Machine-learning estimates, not calculations

{"formula": "Pnnm CuSe2(010) on P63/mmc Ti3Al(0001)", "xc": "ML-predicted r2SCAN+rVV10", "work of interfacial separation [J m⁻²]": 3.21}
{"formula": "film of Pt3Sn (111) on FeB-type TiSi (001)", "xc": "ML-predicted r2SCAN+rVV10", "remark": "this method has passed no lab check, and failed one on pairs that react", "work of separation (WoS) [J m⁻²]": 3.54}
{"formula": "film of TaB2 (10-11) on Mg3Sb2 (10-11)", "xc": "ML-predicted r2SCAN+rVV10", "remark": "this method failed a lab check: work of separation", "work of interfacial separation [J m⁻²]": 1.03}
{"formula": "film of AgTcO4 (001) on CaO2 (001)", "xc": "ML-predicted r2SCAN+rVV10", "work of interfacial separation [J m⁻²]": 0.48}
{"formula": "Cu(001) on RhSi(001) (FeSi structure)", "xc": "ML-predicted r2SCAN+rVV10", "remark": "this method has passed no lab check, and failed one on pairs that react", "work of separation (WoS) [J m⁻²]": 2.86}
{"formula": "film of Pt6Si5 (001) on CaI2 (0001)", "xc": "ML-predicted r2SCAN+rVV10", "remark": "this method failed a lab check: work of separation", "work of interfacial separation [J m⁻²]": 0.27}
{"formula": "film of Hf (0001) on RbHoO2 (10-14)", "xc": "ML-predicted r2SCAN+rVV10", "remark": "this method failed a lab check: work of separation", "work of interfacial separation [J m⁻²]": 1.64}
{"formula": "film of Ag (111) on PdGa (100)", "xc": "ML-predicted r2SCAN+rVV10", "work of interfacial separation [J m⁻²]": 2.04}
{"formula": "film of AlAs (110) on Gd3BiO3 (100)", "xc": "ML-predicted r2SCAN+rVV10", "work of interfacial separation [J m⁻²]": 1.38}
{"formula": "film of tetragonal HfO2 (101) on CrBr3 (0001)", "xc": "ML-predicted r2SCAN+rVV10", "work of interfacial separation [J m⁻²]": 0.34}
{"formula": "film of CuInTe2 (001) on MgF2 (110)", "xc": "ML-predicted r2SCAN+rVV10", "work of interfacial separation [J m⁻²]": 0.4}
{"formula": "film of Ti (0001) on RbLaS2 (10-14)", "xc": "ML-predicted r2SCAN+rVV10", "remark": "this method failed a lab check: work of separation", "work of interfacial separation [J m⁻²]": 1.42}
{"formula": "I4/mmm TiAl3(101) on P6/mmm ThNi2(10-10)", "xc": "ML-predicted r2SCAN+rVV10", "work of interfacial separation [J m⁻²]": 4.58}
{"formula": "film of Nb21S8 (110) on ZrRu (110)", "xc": "ML-predicted r2SCAN+rVV10", "work of interfacial separation [J m⁻²]": 3.72}
{"formula": "film of Hf2Si (101) on MoP (0001)", "xc": "ML-predicted r2SCAN+rVV10", "work of interfacial separation [J m⁻²]": 4.34}
{"formula": "Cmcm Ta3N5(001) on R-3 MnTiO3(01-12)", "xc": "ML-predicted r2SCAN+rVV10", "work of interfacial separation [J m⁻²]": 1.83}